## Ag3Zn (space group Pmmn, No. 59)
ML-r2SCAN results
Poisson's coefficient ν: 0.38

## YRh2B3 (space group Cmcm, No. 63)
ML-r2SCAN results
Poisson's coefficient ν: 0.28

## Ca4Co4Ga (space group C2/m)
ML-r2SCAN results
Poisson's coefficient ν: 0.29

## Al5Si (space group Cm, No. 8)
ML-r2SCAN results
Poisson's coefficient ν: 0.35